Neural-network predictions for materials that may not exist

compound	space group	case	method	result
ScLaSe3	R3m, No. 160	temperature: 300	ML-r2SCAN+rVV10	mean lattice thermal conductivity with one isotope of each element at 300 K by the Boltzmann equation in r2SCAN 2.27 W/(m K)
MoTaMnO6	P4_2nm, No. 102	300 K	ML-r2SCAN+U	isotopically pure lattice thermal conductivity 4.7 W/(m K)
Sr6BiAlGa6S18	R-3, No. 148	300 K	ML-DFT (r2SCAN)	isotopically pure lattice thermal conductivity 0.80 W/(m K)
Mg2Cd2AsPO	Cc	at 300 K	ML-DFT (r2SCAN)	isotopically pure lattice thermal conductivity 1.95 W/(m K)
HgCa4TeSe4	Pm, No. 6	-	ML-DFT (r2SCAN)	mean lattice thermal conductivity with one isotope of each element at 300 K by the Boltzmann equation in r2SCAN 1.34 W/(m K)
CdTbRbTe3	Cmcm, No. 63	temperature: 300	ML-r2SCAN+rVV10	mean lattice thermal conductivity with one isotope of each element at 300 K by the Boltzmann equation in r2SCAN 0.95 W/(m K)
Na8AlGa2H12Ru3	P1	at 300 K	ML-DFT (r2SCAN)	isotopically pure lattice thermal conductivity 1.28 W/(m K)
BaSrZn2O2S2	P21/c	at 300 K	ML-DFT (r2SCAN)	isotopically pure lattice thermal conductivity 2.57 W/(m K)
SrRh2O4	Pnma	at 300 K	ML-DFT (r2SCAN)	isotopically pure lattice thermal conductivity 19.1 W/(m K)
TaNa3F8	C2/c, No. 15	300 K	ML-DFT (r2SCAN)	isotopically pure lattice thermal conductivity 1.10 W/(m K)
PtFr2Sb2	Cmcm, No. 63	300 K	ML-DFT (r2SCAN)	isotopically pure lattice thermal conductivity 0.309 W/(m K)
Cs6InGaSe6	Cm	-	ML-r2SCAN+rVV10	mean lattice thermal conductivity with one isotope of each element at 300 K by the Boltzmann equation in r2SCAN 0.260 W/(m K)
Tl2MnTeSe3	P1, No. 1	300 K	ML-r2SCAN+rVV10	isotopically pure lattice thermal conductivity 0.39 W/(m K)
Ca2GeO4	I4_1/acd, No. 142	300 K	ML-r2SCAN+U	isotopically pure lattice thermal conductivity 5.0 W/(m K)
MnHf2O5	C2/c	at 300 K	ML-r2SCAN+U	isotopically pure lattice thermal conductivity 4.8 W/(m K)
OsFeCa2O6	Cm, No. 8	300 K	ML-r2SCAN+U	isotopically pure lattice thermal conductivity 5.0 W/(m K)
Zn2PoTe	P-4m2, No. 115	temperature: 300	ML-r2SCAN+rVV10	mean lattice thermal conductivity with one isotope of each element at 300 K by the Boltzmann equation in r2SCAN 10.1 W/(m K)
Fe4In4Ca3BaS16	Pca2_1, No. 29	300 K	ML-r2SCAN+U	isotopically pure lattice thermal conductivity 0.62 W/(m K)
Ba3ScB3O9	R-3, No. 148	300 K	ML-DFT (r2SCAN)	isotopically pure lattice thermal conductivity 2.52 W/(m K)
K2CsBAs2	I-4, No. 82	temperature: 300	ML-r2SCAN+rVV10	mean lattice thermal conductivity with one isotope of each element at 300 K by the Boltzmann equation in r2SCAN 0.52 W/(m K)
KTaO3	Pm-3m	temperature: 300	ML-DFT (r2SCAN)	mean lattice thermal conductivity with one isotope of each element at 300 K by the Boltzmann equation in r2SCAN 9.4 W/(m K)
BeAg2F4	P2_1/c, No. 14	300 K	ML-DFT (r2SCAN)	isotopically pure lattice thermal conductivity 0.73 W/(m K)
HgGe2P2Cl2	C222_1, No. 20	temperature: 300	ML-r2SCAN+rVV10	mean lattice thermal conductivity with one isotope of each element at 300 K by the Boltzmann equation in r2SCAN 1.50 W/(m K)
YCa2SbO6	P2_1/m, No. 11	300 K	ML-DFT (r2SCAN)	isotopically pure lattice thermal conductivity 3.4 W/(m K)